Estimates for ideal, clean interfaces

the cubic Ta$_3$Al$_2$C(100)/orthorhombic Co$_2$Si(100) interface was studied in estimated r2SCAN+rVV10, where its work of separation per unit area equals 5.8 J/m2. P-1 Bi4O7(010) on F-43m InAs(110) was studied in estimated r2SCAN+rVV10, where its work of separation per unit area equals 0.3 J/m2.